Estimates from a network trained on simulations for known or invented materials

Ru5In intermetallic [Cm]
functional: ML-PBEsol
shear modulus: 123 GPa

CaLaMnTaSe6 [P-1]
functional: ML-r2SCAN+U
shear modulus: 24.0 GPa

NaAgH9C11Br2O4 [P-1]
functional: ML-r2SCAN+rVV10
shear modulus: 7.0 GPa

Ca6Tb3Zr3Mn18Al [F-43m]
functional: ML-r2SCAN
shear modulus: 38.9 GPa

Ca3YAgSeS4 [I-42m]
functional: ML-r2SCAN+rVV10
shear modulus: 37.1 GPa

NiAgSb4Pd16 [Immm]
functional: ML-r2SCAN
shear modulus: 44.6 GPa

CeRuPO [P4/nmm]
functional: ML-r2SCAN
shear modulus: 60 GPa

Ni3GaH (nickel gallium hydride) [Pm-3m]
functional: ML-r2SCAN
shear modulus: 91 GPa